Approximate values: calculated results with some random noise added.

Entry for the C$_{\mathrm{N}}$-Mn$_{\mathrm{Ga}}$ associate in hexagonal GaN: approximate r²SCAN trap level E$_{t}$ − E$_{v}$ (−/2−) = about 2.48 eV.
In the approximate HSE description of the Al$_{\mathrm{In}}$-Mg$_{\mathrm{In}}$ associate in bixbyite In$_{2}$O$_{3}$ (Ia$\bar{3}$), the complex binding energy (isolated defects minus complex) for E$_{F}$ = E$_{v}$ + E$_{g}$/2 is about 0.11 eV.
Q: What is the approximate r²SCAN GB segregation free energy for Pt in Cu at 500 K? A: -0.16 eV.
Estimated rigid work of separation for the RuAl (110)–single-layer SnS interface (approximate r²SCAN+rVV10): 1.5 J/m2.
